Estimated by a model fitted to DFT

ML-estimated r2SCAN+rVV10 run on trigonal Sc2C(0001) grown on cubic TiRu(110) finished: work of separation per unit area = 3.6 J m-2
ML-estimated r2SCAN+rVV10 run on hexagonal NbSi2(0001) grown on cubic CeO2(111) (remark: this method failed a lab check: work of separation) finished: work of separation per unit area = 1.9 J m-2
ML-estimated r2SCAN+rVV10 run on N-terminated antiperovskite-structured Ti3AlN(111)/RuAl(110) interface (remark: this method has passed no lab check, and failed one on pairs that react) finished: interface separation energy = 3.8 J m-2
ML-estimated r2SCAN+rVV10 run on trigonal Hf2N2S(0001) grown on InSe(0001) [P63/mmc] finished: work of separation per unit area = 0.3 J m-2
ML-estimated r2SCAN+rVV10 run on Pm-3m MgAu(110) on Fddd TiGe2(111) finished: work of separation per unit area = 1.5 J m-2
ML-estimated r2SCAN+rVV10 run on spinel MgSc2S4(110) grown on orthorhombic Gd3NbO7(100) finished: work of separation per unit area = 1.8 J m-2
ML-estimated r2SCAN+rVV10 run on orthorhombic HfSi(001) grown on cubic ZnS(111)A (remark: this method failed a lab check: work of separation) finished: work of separation per unit area = 1.3 J m-2
ML-estimated r2SCAN+rVV10 run on Sr-terminated cubic perovskite-structured SrMoO3(001)/Zn(0001) interface (remark: this method has passed no lab check, and failed one on pairs that react) finished: interface separation energy = 1 J m-2
ML-estimated r2SCAN+rVV10 run on tetragonal Cu2CdSiTe4(103) grown on wurtzite-stannite Cu2ZnSiS4(010) finished: work of separation per unit area = 0.3 J m-2
ML-estimated r2SCAN+rVV10 run on R32 Ni3Se2(10-11) on P63/mmc AlTi4N3(0001) finished: work of separation per unit area = 3.7 J m-2
ML-estimated r2SCAN+rVV10 run on I4/mcm V5Si3(110) on Pm-3m HfRu(110) finished: work of separation per unit area = 4.2 J m-2
ML-estimated r2SCAN+rVV10 run on rock-salt ThP(100) grown on α-BaCu2S2(100) (remark: this method failed a lab check: work of separation) finished: work of separation per unit area = 1.8 J m-2
ML-estimated r2SCAN+rVV10 run on cubic FeNi3(100) grown on rhombohedral LaCuO3(01-12) finished: work of separation per unit area = 4.4 J m-2
ML-estimated r2SCAN+rVV10 run on Pnma Fe3C(110) on Fm-3m Ac(111) finished: work of separation per unit area = 2.5 J m-2
ML-estimated r2SCAN+rVV10 run on orthorhombic Nb2C(201) grown on 413 MAX phase AlTi4N3(0001) finished: work of separation per unit area = 4.6 J m-2
ML-estimated r2SCAN+rVV10 run on monoclinic Pt3Si(110) grown on fcc Pd(111) finished: work of separation per unit area = 3.8 J m-2